## Sr3Li3Ta4Ir3O24 [P-4m2]
ML-r²SCAN results
E_f: -2.2 eV/atom

## BaP2 [P43212], Te on P's site
ML-DD-RSH-CAM results
remark: further charges may be stable
E(+/0) - E_VBM: 1.2 eV

## amorphous Co48Al17W21Zr14
ML-r²SCAN results
remark: a learned potential made the glass
density (d): 10.0 g cm⁻³

## AlCrSe3 [P2/m]
ML-HSE06 results
estimated band gap Eg: 1.5 eV

## La2PdTe3 [Pnma]
ML-r2SCAN+rVV10 results
B0: 58 GPa

## MgSi7C7 [P3m1], (11-20) facet, from the bulk band edges
ML-HSE06 results
IP: 5.8 eV

## Al0.6La0.4O1.5/MoS2 monolayer gate stack
ML-r2SCAN with hybrid band edges results
remark: a learned potential made the glass; this method failed a lab check
conduction band offset (CBO, Al0.6La0.4O1.5 relative to MoS2): 3.3 eV

## RbSnSeS2 [P-1], S-site Sr
ML-HSE06 results
remark: further charges may be stable
E(+/0) - E_VBM: 1.3 eV

## Na3Al(BO3)(TaO4) [P21/m]
ML-r2SCAN+U results
estimated band gap Eg: 4.4 eV

## Li5Zn3Ga10Ag2 [I222]
ML-r²SCAN results
B0: 64 GPa

## melt-quenched amorphous Ge–Sb–Te (20 at.% Ge, 30 at.% Sb and 50 at.% Te)
an ML model of a learned potential results
mass per unit volume: 5.8 g cm⁻³

## Sr8MgAg2 [R-3m]
ML-r²SCAN results
ħω_p: 2.1 eV

## Ba2ZnAsP [Cmc21]
ML-evGW0 results
estimated band gap Eg: 1.2 eV

## melt-quenched amorphous Ge0.35Sb0.38Te0.27
ML-r2SCAN with HSE06's shift results
remark: a learned potential made the glass; this method failed a lab check
estimated Tauc gap energy ET: 0.3 eV

## actinium chloride [P63/m], Li interstitial defect, optimal growth conditions for forming the defect
ML-r2SCAN+rVV10 with HSE06 band edges results
remark: further charges may be stable
defect formation energy E^f for a mid-gap Fermi level: -1.8 eV

## NiAl (110) bonded to zircon-type ZrSiO4 (100)
ML-r2SCAN+rVV10 results
remark: this method failed a lab check
work of separation W_sep: 0.9 J m⁻²

## Sr10Mg3In2N7 [I41/amd], (1 1 2) facet
ML-r²SCAN results
specific surface energy: 0.7 J m⁻²

## MnIr4Ga3 [I4/mmm]
ML-r²SCAN results
E_f: -0.5 eV/atom

## TlLaTe4 [P4/nbm]
ML-r2SCAN+rVV10 results
me*: 0.4 mₑ

## MnFeSbO6 [P21/c]
ML-r2SCAN+U results
G: 107 GPa

## Hf2ZrPbCl14 [C2/c]
ML-r2SCAN+rVV10 results
G: 9 GPa

## tetragonal Pb2ZrTiO6 (110) [perovskite (100)] grown on cubic PbTe (100)
ML-r2SCAN+rVV10 with HSE06 band edges results
hole barrier from Pb2ZrTiO6 into PbTe: -1.8 eV

## PH4GaF4 [I4/mcm]
ML-r2SCAN+rVV10 results
effective mass of a hole (m*h): 3.0 mₑ

## Sr5S [Pmmn], (0 1 0) facet
ML-r²SCAN results
vacuum work function: 2.5 eV

## melt-quenched amorphous Sn0.84Si0.16O2
ML-r2SCAN+rVV10 results
remark: a learned potential made the glass
density (d): 5.9 g cm⁻³

## TiNi3/AlGaN2 (000-1) interface
ML-r²SCAN results
interface energy: 1.8 J m⁻²

## Mo3Tl2C [P4132], (2 1 1) facet
ML-r2SCAN+rVV10 results
specific surface energy: 1.4 J m⁻²

## P63/mmc LiO(10-12) on P4/nmm ThOSe(001)
ML-r2SCAN+rVV10 with HSE06 band edges results
hole barrier from LiO into ThOSe: -1.2 eV

## monolayer GaS on ZrC(100)
ML-r2SCAN+rVV10 with HSE06 band edges results
remark: this method failed a lab check
Schottky barrier height for electrons: 0.4 eV

## Na3LiO2 [Pnnm], interstitial H
ML-HSE06 results
remark: further charges may be stable
acceptor ionization energy (0/-): 3.4 eV

## iridium [Fm-3m], Sn at infinite dilution
ML-r²SCAN results
impurity solution energy relative to its pure element: 0.6 eV

## LaYSbAs [R3m]
ML-HSE06 results
estimated band gap Eg: 0.0 eV